Learned estimates of DFT results for known or invented materials

With ML-r2SCAN, we obtain for the V-Rh-Nb compound VRh6Nb5 in Immm a longitudinal sound velocity of 5.91 km s⁻¹.